Sc(0001) on ZnF2(110) (rutile structure) was studied in ML-r2SCAN+rVV10 (remark: this method failed a lab check), where its W$_{sep}$ equals 3.0 J/m^2.
Within ML-r²SCAN, ScMnAl$_2$ [I4/mmm, tetragonal] is found to have a predicted E$_{gap}$ of 0.0 eV.
Within ML-r2SCAN0, K$_4$Re$_2$O$_9$ [Amm2, orthorhombic] is found to have an optical dielectric constant of 2.5.
orthorhombic TlAgTe(001) on top of orthorhombic thallium fluoride (001) was studied in ML-r2SCAN+rVV10 with HSE06 band edges, where its VBO (TlAgTe − TlF) equals 2.1 eV.